Surrogate-model predictions

## MnPd (001) on top of TbMg (100)
ML-estimated r2SCAN+rVV10 results
work of interfacial separation: 2.94 J/m²

## Co₂FeAl (110) on top of BaAg₂ (011)
ML-estimated r2SCAN+rVV10 results
work of interfacial separation: 1.91 J/m²